Surrogate-model predictions

- β-W(110)/orthorhombic P2O5(100) junction: estimated r2SCAN+rVV10 (remark: this method failed a lab check: work of separation) W_sep 2.22 J/m2
- cubic Li2S(110)/rhombohedral RbNdS2(0001) junction: estimated r2SCAN+rVV10 W_sep 0.19 J/m2
- trigonal HfSe2(0001)/anti-Ruddlesden-Popper Ca4P2O(101) junction: estimated r2SCAN+rVV10 W_sep 0.58 J/m2
- P-3m1 Ti2O(10-10) on I41md TaP(001): estimated r2SCAN+rVV10 W_sep 4.79 J/m2